# Approximate values from a learned model for real and hypothetical materials (not calculations)

ML-r²SCAN+rVV10 run on cubic AlP(110) on top of orthorhombic CsPbBr3(010), coincidence cell 2 (remark: this method failed a lab check) finished: ideal work of separation = 0.67 J/m^2
ML-r²SCAN+rVV10 run on rhombohedral RbDyS2(0001) on top of orthorhombic Pd3Te2(021) (remark: this method failed a lab check) finished: ideal work of separation = 0.42 J/m^2
ML-r²SCAN+rVV10 run on In(101)–ML phosphorene interface finished: unrelaxed work of separation W_sep = 0.51 J/m^2
ML-r²SCAN run on Sc5Te2 in C2/c, neutral Sc monovacancy, Sc-rich finished: formation enthalpy = 0.81 eV